compound; method; remark; low-frequency dielectric constant
amorphous Si56Al44 oxynitride with 17% N; ML-r2SCAN meta-GGA; a learned potential made the glass; 6.45
amorphous Sn88Zr12 oxide; ML-r2SCAN meta-GGA; a learned potential made the glass; 15.4
glassy Hf0.42Te0.25Mg0.22Ga0.11Ox; ML-r2SCAN meta-GGA; a learned potential made the glass; 15.9
glassy Zr0.69Nb0.23Te0.05Ge0.03Ox; ML-r2SCAN meta-GGA; a learned potential made the glass; 22.9
amorphous Zn68In32 oxide; ML-r2SCAN meta-GGA; a learned potential made the glass; 13.8
glassy Al0.83Zr0.17Ox; ML-r2SCAN meta-GGA; a learned potential made the glass; 11.0
amorphous Si53Al36Sr11 oxynitride with 41% N; ML-r2SCAN meta-GGA; a learned potential made the glass; 8.4
glassy Ta0.8Al0.2Ox; ML-r2SCAN meta-GGA; a learned potential made the glass; 15.4
glassy S0.52Te0.24Sb0.13Ge0.11; ML-r2SCAN meta-GGA; a learned potential made the glass; 15.7
glassy Na0.41Si0.35K0.24Ox; ML-r2SCAN meta-GGA; a learned potential made the glass; 6.81
glassy Ta0.78Zr0.18Si0.04Ox; ML-r2SCAN meta-GGA; a learned potential made the glass; 18.5
glassy In0.43La0.38Te0.12Sn0.07Ox; ML-r2SCAN meta-GGA; a learned potential made the glass; 19.2
glassy SiNH (atomic ratio Si:N:H = 40:36:24, mass density 2.178 g cm⁻³); ML-r2SCAN meta-GGA; a learned potential made the glass; 6.79
glassy Al0.37Sn0.27In0.23Ga0.13Ox; ML-r2SCAN meta-GGA; a learned potential made the glass; 12.4
glassy Ta0.65Y0.21Zr0.14Ox; ML-r2SCAN meta-GGA; a learned potential made the glass; 19.6
amorphous Sn63La22Fe15 oxide; ML-r2SCAN meta-GGA; a learned potential made the glass; 16.5